Estimates for ideal, clean interfaces

| formula | method | remark | work of separation [J/m²] |
|---|---|---|---|
| hexagonal Pd2Ge (10-10) grown on monoclinic Ni5Ge3 (110) | ML-predicted r2SCAN+rVV10 | - | 2.96 |
| orthorhombic BaZnOS (110) grown on tetragonal Sm2O2Te (101) | ML-predicted r2SCAN+rVV10 | - | 1.38 |
| fluorite-type PtIn2 (110) grown on cubic Ir3Ge7 (110) | ML-predicted r2SCAN+rVV10 | - | 2.25 |
| Pnma Sb2Se3(101) on F-43m AlP(110) | ML-predicted r2SCAN+rVV10 | - | 0.88 |
| F-43m InAs(111)A on R-3m KNdS2(0001) | ML-predicted r2SCAN+rVV10 | - | 0.31 |
| Fddd TiGe2(010) on P63/mmc V2AlC(0001) | ML-predicted r2SCAN+rVV10 | - | 4.19 |
| cubic YB12 (100) grown on bcc W (111) | ML-predicted r2SCAN+rVV10 | - | 5.07 |
| monoclinic Ba2Bi2O5 (10-1) grown on rhombohedral RbErO2 (10-14) | ML-predicted r2SCAN+rVV10 | - | 0.56 |
| cubic LaPd3 (111) grown on CsCl-type SmRh (111) | ML-predicted r2SCAN+rVV10 | - | 2.66 |
| body-centered tetragonal In (001) grown on monoclinic Y2Si2O7 (110) | ML-predicted r2SCAN+rVV10 | this method failed a lab check: work of separation | 0.54 |
| Cu (111) deposited on quartz-type GeO2 (0001) | ML-predicted r2SCAN+rVV10 | this method failed a lab check: a work of adhesion's change between two substrates | 0.37 |
| fcc Au (100) grown on cubic HoTl (111) | ML-predicted r2SCAN+rVV10 | - | 2.71 |
| CsCl-type PrHg (111) grown on tetragonal TiAl3 (101) | ML-predicted r2SCAN+rVV10 | - | 2.48 |
| P63/mmc Ti3Al(20-21) on Pnma PtSi(100) | ML-predicted r2SCAN+rVV10 | - | 3.93 |
| CsCl-type TmTl (111) grown on monoclinic TaAs2 (10-1) | ML-predicted r2SCAN+rVV10 | - | 2.24 |
| Immm V3B4(112) on Pnma Ru2Si(100) | ML-predicted r2SCAN+rVV10 | - | 5.41 |
| delafossite PtCoO2 (01-12) grown on trigonal HfTe2 (0001) | ML-predicted r2SCAN+rVV10 | - | 0.61 |
| cubic HoTe (100) grown on orthorhombic VB (010) | ML-predicted r2SCAN+rVV10 | - | 2.57 |
| cubic SrHg (111) grown on tetragonal Mn2Au (001) | ML-predicted r2SCAN+rVV10 | - | 1.94 |
| tetragonal FePt (101) grown on tetragonal K2MgH4 (001) | ML-predicted r2SCAN+rVV10 | this method failed a lab check: work of separation | 0.45 |
| bcc W (100) grown on hexagonal Be (0001) | ML-predicted r2SCAN+rVV10 | - | 4.46 |
| rock-salt PaAs (100) grown on cubic NaCl (110) | ML-predicted r2SCAN+rVV10 | this method failed a lab check: work of separation | 0.56 |
| cubic HoTl (100) grown on pyrite CoS2 (100) | ML-predicted r2SCAN+rVV10 | - | 4.2 |
| cubic Si (111) grown on scheelite-type CaZnF4 (101) | ML-predicted r2SCAN+rVV10 | - | 1.66 |